Estimates for ideal, clean interfaces

Pm-3m SrHg(110) on Pnnm CaBr2(010) was studied in ML-r2SCAN+rVV10 (remark: this method failed a lab check: work of separation), where its ideal work of separation (W_sep) equals 0.38 J m⁻².